Surrogate-model predictions

Q: What does ML-predicted hybrid DFT (HSE06) give for the vacancy–vacancy complex (Vac_N–Vac_N) in aluminum nitride?
A: The binding energy (positive if they attract) (v_N(+1) + v_N(+2) → v_N–v_N(+3)) is -0.72 eV.

Task: estimate the surrogate hybrid DFT (HSE06) result for the zinc–oxygen complex (Zn_Al–O_Al) in theta-alumina.
Answer: binding energy (positive if they attract) (between neutral defects) 2.54 eV

Task: estimate the estimated hybrid DFT (HSE06) result for the zinc–indium complex (Zn_Ge–In_Ge) in germanium.
Answer: binding energy (positive if they attract) (Fermi level at the valence band's top) 0.06 eV

Q: What does estimated hybrid DFT (HSE06) give for the hydrogen–phosphorus complex (Hᵢ–P_Si) in quartz (silica) in P3₂21, No. 154?
A: The binding energy (positive if they attract) (between neutral defects) is 4.17 eV.

Task: estimate the ML-hybrid DFT (HSE06) result for the sodium–gallium complex (Na_Ge–Ga_Ge) in rutile germanium dioxide in P4₂/mnm, No. 136.
Answer: binding energy (positive if they attract) (Ga_Ge(-1) + Na_Ge(-1) → Ga_Ge–Na_Ge(-2)) -0.04 eV

Q: What does ML-hybrid DFT (HSE06) give for the chromium–carbon complex (Crᵢ–Cᵢ) in cubic diamond (carbon)?
A: The binding energy (positive if they attract) (C_i(0) + Cr_i(+1) → C_i–Cr_i(+1)) is 4.43 eV.

Q: What does ML-hybrid DFT (HSE06) give for the beryllium–strontium complex (Beᵢ–Sr_Hf) in monoclinic hafnium oxide in P2₁/c, No. 14?
A: The binding energy (positive if they attract) (Sr_Hf(-2) + Be_i(0) → Sr_Hf–Be_i(-2)) is 0.36 eV.

Q: What does ML-predicted hybrid DFT (HSE06) give for Cl on Si's site next to Ta on C's site in 4H-SiC in P63mc?
A: The binding energy (positive if they attract) (Cl_Si(-1) + Ta_C(-1) → Cl_Si–Ta_C(-2)) is 3.13 eV.

Task: estimate the ML-predicted hybrid DFT (HSE06) result for As on O's site next to Cl on O's site in monoclinic ZrO2 in P21/c.
Answer: binding energy (positive if they attract) (As_O(+1) + Cl_O(+1) → As_O–Cl_O(+2)) 0.53 eV

Task: estimate the estimated hybrid DFT (HSE06) result for the tantalum–lithium complex (Ta_Zn–Li_Zn) in zinc oxide.
Answer: binding energy (positive if they attract) (Li_Zn(-1) + Ta_Zn(+2) → Li_Zn–Ta_Zn(+1)) 1.09 eV

Q: What does ML-hybrid DFT (HSE06) give for the copper–tellurium complex (Cuᵢ–Te_F) in alpha-calcium fluoride?
A: The binding energy (positive if they attract) (Te_F(+2) + Cu_i(+2) → Te_F–Cu_i(+4)) is -0.58 eV.

Task: estimate the ML-hybrid DFT (HSE06) result for the iodine–calcium complex (I_Te–Ca_Zn) in zinc telluride.
Answer: binding energy (positive if they attract) (Fermi level at the valence band's top) 0.22 eV